Properties predicted by machine learning for real and hypothetical materials

SnSr₂Te₂O₂ (P2₁/m) by ML-r2SCAN+rVV10 shifted to the HSE06 gap -> η_max of an ideal 0.5 μm thick solar cell (direct transitions only) 15.0 %
I4/m Nb5Se4(110) on F-43m BAs(110) by ML-r2SCAN+rVV10 with HSE06 band edges (remark: this method failed a lab check) -> φ_Bp 0.40 eV
Pt₃Rb₂Se₄ (Fmmm) by ML-r2SCAN+rVV10 -> electron effective mass along the c axis 0.83 m_e
PtPdSr₂S (P4/mmm) by ML-r²SCAN -> lowest-energy plasmon 8.9 eV
Ba7CaNi4O12 (P-3m1) by ML-PBE0 -> predicted direct band gap 4.13 eV
Sc₄BiGa₃O₁₂ (Pm) by ML-r²SCAN -> maximum phonon gap 7 cm-1
Sn₈ScCa₂ (P4/mmm) by ML-r²SCAN -> ΔE_f with SOC -0.36 eV atom⁻¹
Rb₂Al₂O₉As₂ (Pnma) by ML-r²SCAN -> bulk modulus 38 GPa
C₂H₈Cl₅Sn₂N (P2₁/c) by ML-r2SCAN+rVV10 -> electron DOS effective mass 1.78 m_e
DyCuZnSi2 (I-4m2) by ML-r²SCAN -> lowest-energy plasmon 16.3 eV
IrBa₆O₂ (C2/c) by ML-r²SCAN -> ε_2 at 1.5 eV excluding the intraband (Drude) term 6.9
Al3V3Pd4 (Pmmm) by ML-r²SCAN -> Young's modulus 160 GPa
gallium molybdate (Ga₂Mo₃O₁₂) (Pbcn) by ML-r²SCAN -> mean polar LO phonon energy 63.4 meV
Ta₃TcC₄ (Pm-3m) by ML-r²SCAN -> R at the reflectance dip 38.2 %
Fe₂TiP₁₂ (Pbcn) by ML-r²SCAN -> bulk modulus 140 GPa
C₂₃H₁₄P₂ (P2₁) by ML-HSE06 -> predicted band gap including spin-orbit coupling 3.33 eV